ML estimates for real and hypothetical materials (not calculations):

## Ag(111) on Bi2O3(−101) (bismite structure)
ML-r²SCAN+rVV10 with HSE06 band edges results
electron Schottky barrier: 1.54 eV

## K2SrSe2 (P-3m1)
ML-r2SCAN results
estimated E_gap: 2.81 eV

## copper containing dissolved antimony at 650 kelvin
ML-r2SCAN results
intergranular segregation free energy: -0.72 eV

## MgS/AlGaAs (12.5% Al) heterojunction, strained to GaAs (001)
ML-HSE06 + SOC results
remark: this method failed a lab check
electron barrier from MgS into Al₀.₁₂₅Ga₀.₈₇₅As: -0.41 eV

## CdCu₂Se₃SiTe (No. 8), substitutional Li on the Cd site (Li_{Cd})
ML-HSE06 results
remark: further charges may be stable
transition level ε(0/-) measured from the VBM: 0.06 eV

## HgZnS (43.75% Hg)/ZnSe heterojunction, strained to InP (001)
ML-HSE06 + SOC results
remark: this method failed a lab check
hole barrier from Hg₀.₄₃₇₅Zn₀.₅₆₂₅S into ZnSe: -0.22 eV

## KLi2LaAs2 (P1)
ML-r2SCAN results
effective mass of a hole (m*h): 0.78 m₀

## β-Ga₂O₃/β-(Al₀.₁₂₅Ga₀.₈₇₅)₂O₃ heterojunction, strained to β-Sc₂O₃ (001)
an ML model of a dielectric-dependent hybrid + SOC results
remark: this method failed a lab check
electron barrier from β-Ga₂O₃ into β-Al₀.₂₅Ga₁.₇₅O₃: 0.23 eV

## In (No. 187), (101̄0) face
ML-r²SCAN+rVV10 results
electron work function: 4.02 eV

## amorphous Mg52As48 oxide
ML-HSE06 results
remark: a learned potential made the glass
estimated bandgap energy with band tails included: 4.63 eV

## LiF(100) [Fm3̄m]/Mg₃NF₃(100) [Pm3̄m]
ML-r²SCAN+rVV10 results
remark: this method failed a lab check
separation work: 1.01 J m⁻²

## β-W, dilute solid solution of platinum
ML-r2SCAN results
solution energy relative to the elemental solute: -0.06 eV

## Ni3B7O13I (F-43c)
ML-r²SCAN+U results
remark: without LO-TO splitting
highest-frequency Γ mode without LO–TO splitting: 1244 cm⁻¹

## Ag(111) on VN(001) (rock salt structure)
ML-r²SCAN+rVV10 results
remark: this method failed a lab check
ideal work of separation (W_sep): 1.34 J m⁻²

## Tl7Sb4TeSe2 (R-3m)
ML-r²SCAN+rVV10 results
incompressibility: 36.8 GPa

## Ta₃Sb/Ge(110) Schottky junction
ML-r2SCAN results
interfacial energy σ: 0.88 J m⁻²